# Values estimated by a neural network for materials that may not exist (not simulated directly)

compound	symmetry	case	method	remark	result
ZrSi	Fm-3m	Va(Si) migration, path: the easiest	ML-r2SCAN on a learned potential's paths	-	migration barrier 1.6 eV
ordered CaTe0.2Se0.8	I-4m2	neutral vacant selenium site (VSe), Se-rich conditions	ML-r2SCAN+rVV10	-	energy of formation 5.1 eV
amorphous germanium-selenium-sulfur (15 at.% Ge, 63 at.% Se and 22 at.% S)	-	-	ML-r2SCAN+rVV10	a learned potential made the glass	Young's modulus 12 GPa
amorphous scandium-tungsten-sulfur (20 at.% Sc, 8 at.% W and 72 at.% S)	-	-	ML-r2SCAN+rVV10	a learned potential made the glass	density 3.2 g cm⁻³
amorphous Sc-Al-Ta-O (cation ratio Sc:Al:Ta = 58:36:6)	-	-	ML-r2SCAN	a learned potential made the glass	formation energy -3.4 eV/atom
V2CoGa	Immm	(100) surface plane	ML-r2SCAN	-	r2SCAN Ead(CH3) -0.2 eV
ditungsten carbide (111) contact on tellurium (10-10)	-	-	ML-r2SCAN+rVV10 with HSE06 band edges	this method failed a lab check	electron injection barrier 0.3 eV
amorphous B-Ti-Ta-O (cation ratio B:Ti:Ta = 47:40:13)	-	-	ML-r2SCAN with HSE06's shift	a learned potential made the glass; this method failed a lab check	predicted band gap energy by the Tauc method 4.3 eV
cobalt disilicide (110)/CsS (101) interface	-	-	ML-r2SCAN+rVV10	this method failed a lab check	work of separation W_sep 0.6 J/m2
C	P63/mmc	dilute limit of V doping	ML-r2SCAN+rVV10	-	enthalpy of solution from the pure element 4.5 eV
amorphous Ga33.8Sn11.9O14.1N40.2	-	-	ML-r2SCAN	a learned potential made the glass	static relative permittivity 15
Ga8Se	P-3m1	-	ML-r2SCAN, quasi-harmonic to first order	-	mean linear thermal expansion coefficient at 300 K from r2SCAN 21 ppm/°C